Estimates for ideal, clean interfaces

I41/a SrMoO4(001) on I-42d ZnSiAs2(100) / surrogate r2SCAN+rVV10 / work of separation: 0.42 J/m²
Sr4P2O(001) with an AlAs(110) overlayer / surrogate r2SCAN+rVV10 / work of separation: 0.65 J/m²
SrS2(001) with a ThN(111) overlayer / surrogate r2SCAN+rVV10 (remark: this method failed a lab check: work of separation) / work of separation: 3.15 J/m²
P6/mmm CoSn(20-21) on R-3c Ga2O3(10-11) / surrogate r2SCAN+rVV10 (remark: this method failed a lab check: work of separation) / work of separation: 1.56 J/m²
P63/mmc Co(0001) on P-421m BaTe3(101) / surrogate r2SCAN+rVV10 (remark: this method failed a lab check: work of separation) / work of separation: 1.75 J/m²
F-43m GaSb(110) on Pnma LaLuO3(001) / surrogate r2SCAN+rVV10 / work of separation: 1.31 J/m²
YNiSb(100) with a MgH2(100) overlayer / surrogate r2SCAN+rVV10 / work of separation: 1.38 J/m²
Mo2C(111)–CuPd(110) interface / surrogate r2SCAN+rVV10 (remark: this method has passed no lab check, and failed one on pairs that react) / work of separation: 3.53 J/m²